formula & functional & free energy of segregation to grain boundaries [eV] \\
\hline
Ag host with In solute at T = 900 K & ML-r²SCAN & -0.1 \\